Within ML-r2SCAN, the VCoRh2 (103) surface (P4/mmm, No. 123) is found to have a surface energy of 2.60 J/m2.

the NiPt2Au (102) surface (P4/mmm, No. 123) was studied in ML-r2SCAN, where its surface energy equals 1.46 J/m2.

The (100) surface of Rh3Si (Pm-3n) was studied in ML-r2SCAN, where its surface energy equals 2.11 J/m2.

the Ba3Mo2As4 (20-1) surface (Cm, No. 8) was studied in ML-r2SCAN, where its surface energy equals 0.47 J/m2.

Within ML-r2SCAN, the (0001) surface of Fe2GaB (P-6m2) is found to have a surface energy of 1.88 J/m2.

Within ML-r²SCAN+rVV10, the Cu2HgGeTe4 (101) surface (I-42m, No. 121) is found to have a surface energy of 0.50 J/m2.

The (102) surface of TlHf2S4 (P21/m) was studied in ML-r2SCAN, where its surface energy equals 0.37 J/m2.

the Rh4SnAl3 (111) surface (P4/mmm, No. 123) was studied in ML-r2SCAN, where its surface energy equals 1.70 J/m2.